Estimates, from a fitted model

ML-estimated polycrystalline shear modulus [GPa]
IrFeZr2: 62
Nb2Ti: 31
InRh0.94Pt0.06O3: 73
Zr5Al4Sn: 65
Li0.95Rb0.05Cl: 19
GdSbCo: 49
ScTaS4: 26
ZrCr6Ge6: 90
Sc5Si4: 59
GeC1.017B0.0148Ga0.0001: 160
Mn2F: 45
SbNbCo2O8: 90
Ba0.36K0.64Fe2As2: 31
CuTi2I: 30
Zr6N5: 120
ZnNa2O2: 31
Sc2PbO3Se: 47
Zr0.2Nb0.8C0.964: 200
CsMgF3 (cesium magnesium fluoride): 27
Ti3Si0.54Ge0.46C2: 130
Zn2V: 64
Zn0.16Co0.84O: 64
Al2Cu3Si3O12: 90
Al0.8Co6.32W0.704C0.176: 90